Rough figures, taken from calculations and perturbed at random.

With exchange and correlation described by approximate r2SCAN+rVV10, the rigid work of separation for single-layer indium monoselenide supported on iridium ditelluride is 0.2 J/m².
The table lists the approximate r2SCAN (0/-2) charge transition level above the VBM for Si on Al's site next to interstitial N in wurtzite AlN (P63mc) (remark: the host may rearrange around Si_Al–N_i(-2)) as about 4.31 eV.
For Be substituting for Ge or Si at the Ge/Si(111) heterointerface (2D concentration of 1.95×10¹⁴ atoms per cm²), the impurity energy at the interface relative to the Ge interior at the approximate HSE06 level of theory is 0.20 eV.
With approximate r2SCAN+rVV10 with HSE06 band edges, the valence band offset ΔE$_v$ (positive if lower in GaN) for trigonal SrZn$_2$P$_2$ (10-11)/hexagonal gallium nitride (10-10) is about 1.60 eV.
Approximate r2SCAN (VASP, relaxed) puts the change in electron Schottky barrier height for an amorphous Ti$_{0.50}$Si$_{0.50}$ contact on Si (sample 1) with B in place of the Si atom at site 4 in the film (adjacent to 7 Ti and 2 Si) at -0.2 eV.
As for CdCl2 on HfS2, the conduction band offset ΔE$_c$ (positive if lower in HfS$_2$) with approximate r2SCAN+rVV10 with HSE06 band edges comes out at 1.14 eV.
Property: valence band offset ΔE$_v$ (positive if lower in In$_{0.8125}$Al$_{0.1875}$As); system: In0.25Al0.75As/In0.8125Al0.1875As on InP(001); approximate HSE06+SOC value: -0.34 eV.
Turning to a scandium vacancy adjacent to magnesium replacing scandium in cubic scandium oxide (Ia-3, cubic), the approximate HSE06 metastable (-1/-2) charge transition level below the CBM amounts to about 3.66 eV.
With exchange and correlation described by approximate HSE06, the metastable (+4/+3) charge transition level below the CBM for nitrogen replacing oxygen adjacent to fluorine replacing oxygen in hexagonal lanthanum oxide (remark: F_O–N_O(+3) has rearranged away from the named sites; the host may rearrange around F_O–N_O(+3)) is 3.8 eV.
Applied to Sn$_{i}$ migration in monoclinic hafnium oxide (4+ charge state), approximate HSE06 gives the migration energy in the (-1 0 2) plane as 2.01 eV.
The change in electron Schottky barrier height that approximate r2SCAN (VASP, relaxed) assigns to Se for Ge in plane 3 (site 7, with 2 Ge and 2 Si as neighbours) at a contact of amorphous Ti0.50(Si,Ge)0.50 on Si0.5Ge0.5, wide sample 7 is about -0.4 eV.
The short answer is that the approximate HSE06 (VASP, on a learned potential's structure, coarse mesh) GB segregation energy E$_{seg}$ per defect for a Σ3 twist (110) grain boundary in Cu, second form, with S in hole 3 and its tight atom taken out is -1.1 eV.
Here the migration barrier for 3D percolation for diffusion of oxygen-site fluorine via oxygen vacancies in tetragonal strontium titanate (3+ charge state) (remark: The guest and the vacancy have formal charges of one sign, so they may repel, and be kept together only by the definition) is given by approximate HSE06 as 1.02 eV.
If approximate r2SCAN is used for a boron vacancy adjacent to silicon replacing boron in cubic boron arsenide, the resulting E(d = 4.78 Å) − E(nearest pair) for q = -2 (lowest found) is 0.57 eV.
The table lists the approximate HSE06+SOC conduction band offset ΔE$_c$ (positive if lower in Al$_{0.125}$Ga$_{0.875}$Sb) for a Ga$_{0.875}$Al$_{0.125}$Sb/GaSb$_{0.75}$As$_{0.25}$ heterostructure, coherently strained to (001)-oriented GaSb as about -0.32 eV.
In the case of yttrium replacing hafnium adjacent to strontium replacing hafnium in ferroelectric orthorhombic hafnium oxide, the acceptor ionization energy (0/-1) from approximate PBE0 is 1.11 eV.
Using approximate HSE06, we find that the E$_b$ (neutral pair from neutral constituents, energy cost of separating the pair) for nitrogen replacing oxygen adjacent to carbon replacing silicon in α-quartz silica is 0.73 eV.
Within approximate HSE06, the E$_b$ (neutral pair from neutral constituents, energy cost of separating the pair) for indium replacing gallium adjacent to chlorine replacing oxygen in beta-gallium oxide (C2/m, monoclinic) comes to 0.11 eV.
